Machine-learning estimates, not calculations

WN(10-12) (P-6m2) on ScSe(100) (Fm-3m) by ML-predicted r²SCAN+rVV10 => work of separation 2.5 J/m²